| Compound | Symmetry | Method | Dielectric loss factor ε″ at 633 nm wavelength |
|---|---|---|---|
| Ca2Mg | Fddd | ML-r²SCAN | 3.7 |